formula; symmetry; system; method; result
Zn2Ru5Ir; Amm2; -; ML-r²SCAN; ρλ figure of merit along the worst transport axis 20 ×10⁻¹⁶ Ω m²
C2H3ClOS; Pnma; -; ML-r2SCAN+rVV10; splitting between the lowest and second-lowest conduction bands 0.0 eV
SrLi2AlBO5; C2/c, no. 15; at 300 K; ML-r²SCAN; constant-volume volumetric heat capacity ρc_v 2.6 MJ/(m³ K)
intermetallic Ca6Pt2Au; Immm, no. 71; -; ML-r²SCAN; imaginary dielectric function ε2 (interband only) at 0.5 eV 49